Estimates from a network trained on simulations for materials that may not exist

Sb(0001)/1L SnS2 junction
functional: ML-r2SCAN+rVV10 with HSE06 band edges
remark: this method failed a lab check
Schottky barrier height for electrons: 0.21 eV

Zr2GeO6 (P4_2/mnm, tetragonal)
functional: ML-r2SCANh
ε_inf: 4.39

LuY2O4Cl (P4/mmm, tetragonal)
functional: ML-DFT (r2SCAN)
remark: without LO-TO splitting
highest phonon wavenumber at q = 0 (without LO–TO splitting): 600 cm-1

BaCdSbF7 (P4_2/m, tetragonal)
functional: ML-r2SCAN+U
valence-band hole effective mass: 4.7 mₑ

AgWF6 (P-1, triclinic)
functional: ML-r2SCAN+U
valence-band hole effective mass: 7.5 mₑ

BaPd3Cu2 (P6/mmm, hexagonal)
functional: ML-r2SCAN, quasi-harmonic to first order
mean linear thermal expansion coefficient at 300 K from r2SCAN: 13.8 ppm/°C

Ba24As6Pd3PtRh3 (R3m, rhombohedral)
functional: ML-DFT (r2SCAN)
shear modulus G: 7.9 GPa

monolayer WSi2N4 on Ta(110)
functional: ML-r2SCAN+rVV10 with HSE06 band edges
remark: this method failed a lab check
Schottky barrier height for electrons: 1.29 eV

Pt2Si3 (P-3m1, trigonal)
functional: ML-r2SCAN, from the Fermi surface
direction-averaged plasma frequency: 5.70 eV

Sc11Nb3O24 (121) (P1, triclinic)
functional: ML-DFT (r2SCAN)
surface energy: 1.10 J/m2

non-crystalline Si0.64Ti0.21Na0.15O1.775
functional: ML-r2SCAN with HSE06's shift
remark: a learned potential made the glass; this method failed a lab check
predicted Tauc band gap: 4.73 eV

BiRh3 (P6_3/mmc, hexagonal)
functional: ML-OFR2
predicted band gap: 0.00 eV